Surrogate-model predictions

| Compound | Theory | Remark | W_sep [J/m^2] |
|---|---|---|---|
| Sn(100) on Si-ended RuSi(111) (caesium chloride structure) | ML-estimated r²SCAN+rVV10 | this method has passed no lab check, and failed one on pairs that react | 1.57 |